# Surrogate-model predictions for possibly hypothetical materials

Calculations on cubic Y3Al5O12 (No. 230) with ML-r²SCAN, quasi-harmonic to first order yield a mean linear thermal expansion at 300 K by r2SCAN of 6.5 10⁻⁶/K.
With ML-r²SCAN with HSE06's shift, we obtain for (B2O3)0.562(MgO)0.266(HfO2)0.172 glass (remark: a learned potential made the glass; this method failed a lab check) a predicted Tauc gap of 6.66 eV.
Calculations on Vac_O[0] in triclinic C14H13NO6 (No. 2) (O-rich) with ML-r²SCAN+rVV10 yield a formation energy of 1.76 eV.
Calculations on K_Ba in tetragonal BaBe4Au2O8 (No. 139) with ML-r²SCAN with HSE06 band edges (remark: further charges may be stable) yield a transition level above valence band (0/-1) of 0.64 eV.
With ML-r²SCAN+rVV10, we obtain for bilayer Ta3SiTe6 (remark: this method failed a lab check) a work of separation of 0.362 J/m².
Calculations on Ir(001) on Si2N2O(110) (sinoite structure) with ML-r²SCAN+rVV10 with HSE06 band edges yield an electron barrier of 4.44 eV.
Calculations on Te36S64 glass (at.%) with ML-r²SCAN with HSE06's shift (remark: a learned potential made the glass; this method failed a lab check) yield a predicted Tauc gap of 1.06 eV.
With an ML model of a learned potential, we obtain for amorphous Ge15Si16Te69 a density of 4.79 g/cm³.